Estimated by a model fitted to DFT

compound & functional & remark & work of separation [J/m²] \\
\hline
P-3m1 ZrTe2(0001) on P-3m1 Ni2In3(0001) & surrogate r2SCAN+rVV10 & - & 0.7 \\
CsCl-type NdHg(111) on trigonal Ta2C(01-11) & surrogate r2SCAN+rVV10 & - & 2.38 \\
β-TeO3(01-12) on hexagonal CuScO2(11-20) & surrogate r2SCAN+rVV10 & - & 1.99 \\
cubic LaPt2(110) on orthorhombic Bi2GeO5(100) & surrogate r2SCAN+rVV10 & this method failed a lab check: work of separation & 2.28 \\
Pa-3 MgTe2(100) on P21/m Zn3Mo2O9(10-2) & surrogate r2SCAN+rVV10 & - & 0.58 \\
tetragonal WSi2(101) on cubic AuZn(110) & surrogate r2SCAN+rVV10 & - & 2.49 \\
R-3m RbHoSe2(0001) on F-43m GaAs(110) & surrogate r2SCAN+rVV10 & - & 0.19 \\
cubic Fe(100) on ferroelectric orthorhombic ZrO2(110) & surrogate r2SCAN+rVV10 & this method failed a lab check: work of separation & 1.67 \\
ferroelectric orthorhombic ZrO2(100) on orthorhombic LaYO3(001) & surrogate r2SCAN+rVV10 & - & 1.9 \\
cubic Fe(110) on tetragonal V5Si3(110) & surrogate r2SCAN+rVV10 & - & 5.33 \\
orthorhombic Rh2S3(100) on cubic SrSe(100) & surrogate r2SCAN+rVV10 & - & 1.12 \\
cubic CaS(100) on chalcopyrite MgGeAs2(100) & surrogate r2SCAN+rVV10 & - & 0.71 \\
tetragonal Hf2Ge(112) on paraelectric BaAl2O4(0001) & surrogate r2SCAN+rVV10 & this method failed a lab check: work of separation & 2.2 \\
orthorhombic Cu2GeTe3(121) on fcc Pd(100) & surrogate r2SCAN+rVV10 & - & 2.76 \\
hexagonal BaAgP(10-10) on cubic C(100) & surrogate r2SCAN+rVV10 & - & 1.53 \\
orthorhombic NiGe(001) on hexagonal Sr(0001) & surrogate r2SCAN+rVV10 & - & 2.01 \\
rhombohedral Y2C(0001) on orthorhombic IrSi(010) & surrogate r2SCAN+rVV10 & - & 3.29 \\
rhombohedral NiS(02-21) on cubic Ge(110) & surrogate r2SCAN+rVV10 & this method failed a lab check: work of separation & 1.61 \\
Fm-3m ErSb(100) on P63/mmc Ta3AlC2(0001) & surrogate r2SCAN+rVV10 & - & 2.51 \\
hexagonal Zr5Si3(10-10) on orthorhombic ZrGe2(021) & surrogate r2SCAN+rVV10 & - & 3.12 \\
cubic BaMoO3(100) on trigonal Ag2F(10-10) & surrogate r2SCAN+rVV10 & - & 1.89 \\
chalcopyrite AgAlTe2(101) on monoclinic CuNbO3(110) & surrogate r2SCAN+rVV10 & - & 0.95 \\
P-62m TaN(10-10) on I4/mmm Pt2Si(100) & surrogate r2SCAN+rVV10 & - & 3.32 \\
Cmcm Sr3Sn2O7(100) on P-43m Cu3TaTe4(100) & surrogate r2SCAN+rVV10 & - & 0.78 \\
Fm-3m Ni(100) on P213 RuSi(100) & surrogate r2SCAN+rVV10 & this method failed a lab check: work of separation & 4.35 \\
hexagonal BaAgP(10-12) on orthorhombic As2SO6(001) & surrogate r2SCAN+rVV10 & - & 0.76 \\
Cu(001) in contact with rutile-type GeO2(100) & surrogate r2SCAN+rVV10 & this method failed a lab check: a work of adhesion's change between two substrates & 0.88 \\
cubic SrHg(111) on cubic Fe(110) & surrogate r2SCAN+rVV10 & - & 2.19 \\
trigonal TiSe2(0001) on trigonal HfS2(0001) & surrogate r2SCAN+rVV10 & this method failed a lab check: work of separation & 0.33 \\
Cd(0001) in contact with Sc-terminated ScB2(11−21) & surrogate r2SCAN+rVV10 & this method has passed no lab check, and failed one on pairs that react & 1.55 \\
tetragonal Sn(101) on tetragonal SrGa4(101) & surrogate r2SCAN+rVV10 & - & 1.19 \\
Bi(0001) in contact with O-terminated PtCoO2(0001) & surrogate r2SCAN+rVV10 & this method has passed no lab check, and failed one on pairs that react & 1.51 \\